Learned estimates of DFT results.

compound; space group; functional; result
triclinic YAg₃(BF₄)₈; No. 2; ML-r2SCAN+rVV10; volume 12 Å³ per atom
tetragonal SrCoZnGa₂; No. 123; ML-r²SCAN; elastic constant (C13) 18 GPa
monoclinic Ba₃SnGe₂Te₄Se₄; No. 11; ML-r2SCAN+rVV10 and r2SCAN; total infrared intensity 2429 km/mol
monoclinic BiSb₃As₄Se₁₂; No. 12; ML-r2SCAN and r2SCAN+rVV10; ionic permittivity 81
monoclinic KLaCdO₃; No. 5; ML-r2SCAN+SOC; conduction spin splitting 0 meV
orthorhombic Y₃HfP₄; No. 65; ML-r²SCAN; interband ε2 (5 eV) 9
tetragonal TiCoZn₂; No. 139; ML-r²SCAN; elastic constant (C13) 111 GPa
orthorhombic MgCu₆Zn₆; No. 71; ML-r²SCAN; interband ε2 (1.25 eV) 39
orthorhombic Ti₅In; No. 65; ML-r²SCAN; elastic constant (C33) 149 GPa
monoclinic Ta₄Al₃CdNi₂Rh₂; No. 8; ML-r²SCAN; unscreened plasma energy of free electrons 2.0 eV
Sr2Cu4AuSn3; P-4m2; ML-r²SCAN; lowest plasmon 12 eV
tetragonal MgTi₂N₆; No. 140; ML-r²SCAN; volume 12 Å³ per atom